These calculated values have been blurred a little, so none is exact

| Compound | System | Method | Pair binding energy (Be_Si(-2) + Cl_C(+1) → Be_Si–Cl_C(-1)) [eV] |
|---|---|---|---|
| 4H-SiC | Cl replacing a C atom beside Be in place of one Si atom | approximate HSE06 | 2.87 |